Estimates from a network trained on simulations.

ML-HSE06 hybrid DFT run on tetragonal Sr2CuO2F2 (No. 139) finished: optical dielectric constant = 3.44
ML-HSE06 hybrid DFT run on Zn3SnS2F6 (P-3m1) finished: optical dielectric constant = 3.02
ML-r2SCAN meta-GGA run on tetragonal NaAg3Sr2Ge2S8 (No. 81) finished: high-frequency dielectric constant ε∞ (r2SCAN) = 5.61
ML-HSE06 hybrid DFT run on Mn2HF3 (Pba2) finished: optical dielectric constant = 2.58
ML-r2SCAN meta-GGA run on monoclinic Cs2RbMg3H9 (No. 8) finished: high-frequency dielectric constant ε∞ (r2SCAN) = 3.26
ML-r2SCAN meta-GGA run on tetragonal ordered Zn0.8Mg0.2S (No. 119) finished: high-frequency dielectric constant ε∞ (r2SCAN) = 5.06
ML-r2SCAN meta-GGA run on hexagonal Fr2TiSi2RuO9 (No. 176) finished: high-frequency dielectric constant ε∞ (r2SCAN) = 4.45
ML-r²SCAN and r²SCAN+rVV10 run on monoclinic Rb4Ho2Mo2S11 (No. 15) finished: optical dielectric constant = 5.16